{"compound": "monoclinic FeTi₄Te₈", "space_group": "#12", "system": "Fe and Ti on each other's sites, charge: 0", "method": "ML-r²SCAN", "energy to exchange two nearby atoms [eV]": 0.77}
{"compound": "cubic Ni₃Al₄", "space_group": "#230", "system": "Al and Ni on each other's sites, charge: 0", "method": "ML-r²SCAN", "energy to exchange two nearby atoms [eV]": 2.31}
{"compound": "tetragonal YAgTiO₄", "space_group": "#129", "system": "Ag and Y on each other's sites, charge: 0", "method": "ML-r²SCAN", "energy to exchange two nearby atoms [eV]": 1.33}
{"compound": "HgCd3Se4", "space_group": "Pmn21", "system": "Hg and Cd on each other's sites, charge: 0", "method": "ML-r2SCAN+rVV10", "energy to exchange two nearby atoms [eV]": 0.09}
{"compound": "tetragonal In₂SbAs", "space_group": "#115", "system": "As and Sb on each other's sites, charge: 0", "method": "ML-r2SCAN+rVV10", "energy to exchange two nearby atoms [eV]": -0.14}
{"compound": "orthorhombic Li₂ScO₂F", "space_group": "#59", "system": "O and Sc on each other's sites, charge: 0", "method": "ML-r²SCAN", "energy to exchange two nearby atoms [eV]": 9.88}
{"compound": "tetragonal MgZr₂O₄", "space_group": "#88", "system": "Mg and Zr on each other's sites, charge: 0", "method": "ML-r2SCAN+U", "energy to exchange two nearby atoms [eV]": 0.84}
{"compound": "tetragonal ZnIn₂SnP₄", "space_group": "#121", "system": "In and Sn on each other's sites, charge: 0", "method": "ML-r²SCAN", "energy to exchange two nearby atoms [eV]": 0.18}
{"compound": "cubic VZn₁₀", "space_group": "#227", "system": "Zn and V on each other's sites, charge: 0", "method": "ML-r²SCAN", "energy to exchange two nearby atoms [eV]": 1.65}
{"compound": "cubic SrCo₃NiSn₃S₉O₃", "space_group": "#204", "system": "Co and Sn on each other's sites, charge: 0", "method": "ML-r2SCAN+U", "energy to exchange two nearby atoms [eV]": 1.66}
{"compound": "tetragonal Sr₂HgP₂", "space_group": "#139", "system": "Hg and Sr on each other's sites, charge: 0", "method": "ML-r²SCAN", "energy to exchange two nearby atoms [eV]": 2.92}
{"compound": "Cs4GeS4", "space_group": "P42/nmc", "system": "S and Ge on each other's sites, charge: 0", "method": "ML-r²SCAN", "energy to exchange two nearby atoms [eV]": 4.47}